InAgNi2Te4 (space group #121), nickel vacancy migration, ion charge: 1, path: the easiest by ML-r2SCAN+rVV10 on a learned potential's paths -> migration barrier 1.09 eV
NiPtAu2 (space group P4mm) by ML-DFT (r2SCAN) -> plasma frequency 5.87 eV
Ag2Ca2Ge (space group #15) by ML-DFT (r2SCAN) -> predicted band gap 0.00 eV
CsTlSrSe3 (space group Cmcm), Li on Sr's site by an ML model of the study of a defect (r2SCAN, against HSE06's band edges, with one trapped carrier's self-interaction removed) (remark: further charges may be stable) -> defect's formation energy in mid-gap, under the growth that favours it 0.68 eV
(001)-oriented ScBiSe3 surface (space group #10) by ML-r2SCAN+rVV10 -> ionization potential 5.99 eV
Y2O3 (space group #164), Zr_Y center, Δμ at the growth limit of lowest defect ΔHf by ML-r2SCAN with HSE06 band edges (remark: further charges may be stable) -> formation energy with Fermi level in mid gap -0.72 eV
In2Sc3Zr2N5 (space group #121) by ML-DFT (r2SCAN) -> bulk modulus 124 GPa
(001)-oriented Ca2TiAl2Si3O13H surface (space group #11), from the bulk band edges by ML-hybrid DFT (HSE06) -> ionization potential 5.29 eV
Al3AgBa (space group #107) by ML-DFT (r2SCAN) -> predicted band gap 0.00 eV
amorphous Hf72C28 oxide by ML-r2SCAN+rVV10 (remark: a learned potential made the glass) -> Young's modulus 120 GPa
AgP2F6 (space group #11) by ML-DFT (r2SCAN) (remark: without LO-TO splitting) -> top optical phonon 830 cm⁻¹
Zn6AuY (space group #187) by ML-DFT (r2SCAN) -> energy of formation -0.28 eV per atom
a-Hf0.61Nb0.2Ti0.14Al0.05O2.075 by ML-r2SCAN+rVV10 (remark: a learned potential made the glass) -> formation energy -3.47 eV/atom
Cs5InTe4 (space group P-42m) by ML-r2SCAN+rVV10 -> energy of formation -1.13 eV per atom
amorphous Si56Na28Ti16 oxide by ML-r2SCAN with HSE06's shift (remark: a learned potential made the glass; this method failed a lab check) -> predicted Tauc gap 4.62 eV
(11-2)-oriented Rh2Co13 surface (space group #2) by ML-DFT (r2SCAN) -> work function 4.99 eV